Surrogate-model predictions

According to ML-r²SCAN+rVV10, cubic Pd3Sn(111) on a hexagonal Tc(10-11) substrate has a work of separation W_sep of 4.28 J/m². At the ML-r²SCAN+rVV10 level, orthorhombic PtGe(001) on an orthorhombic Bi2Al4O9(010) substrate (remark: this method failed a lab check: work of separation) shows a work of separation W_sep of 0.68 J/m².